Estimates, from a fitted model

# ML-estimated band gap energy [eV]; ML-estimated thermal conductivity k [W/(m K)]; ML-estimated bulk modulus K [gigapascals]; ML-estimated enthalpy of formation [eV per atom]
Rb3Nb9S4O32: 3.35 1.92 56 -2.4
CsAg1.84Li0.16TeS6: 2.03 0.451 21 -0.36
B3Ba10Cl3O13: 4.89 1.40 58 -3.1
Ag0.65Bi0.135In0.315I2: 1.94 0.246 14 -0.44
Sr1.8Ba0.2ZnAsSb: 0.83 0.99 42 -1.0
Na2Ge2Hg3O8: 2.95 1.77 66 -1.4
CsTeI2Br: 1.51 0.308 12 -0.9
RbLa5PbO9: 3.84 1.24 80 -3.2
Mg0.1Zn0.9F2: 8.07 4.82 100 -2.8
TlHS2: 2.04 1.12 21 -0.18
Y3Mg0.025Zn0.475SiS7: 2.80 1.24 73 -1.9
TlLaTe2 (space group I4/mcm): 1.19 0.86 29 -1.2
Zn2.4Mg0.6B2N4: 3.36 4.67 120 -0.70
Li6Cd5In4Ge3Se20: 2.20 1.44 35 -0.79
H6C2SeOBr2: 3.25 1.05 10 -0.33
Bi2Se2.7S0.3: 0.42 0.82 42 -0.30
Bi0.36Sb1.64Se2.73S0.27: 1.01 0.62 34 -0.26
O5PTi2: 1.53 3.21 110 -3.0
RbGdI2.7O0.3: 1.70 0.460 18 -1.8
Na2CoGe3Se8: 1.87 0.94 24 -0.58
NaV12InGe4S28: 0.62 1.93 71 -1.0
Cs4YAs3Se7: 1.70 0.482 18 -1.1
Ag2GeSO6: 3.51 1.41 67 -1.3
SrPTe3: 1.60 0.78 27 -0.79